Estimates, from a fitted model

# ML-estimated Debye temperature [K]
LaAs5 = 244
ZnAl = 351
NdNi0.72Bi0.3638P1.7762 = 320
W4Ga20Te = 258
CaBe2Bi2 = 241
NdIn7Pt2 = 197
HoSi2Ru3 = 416
RbScZnSe3 = 210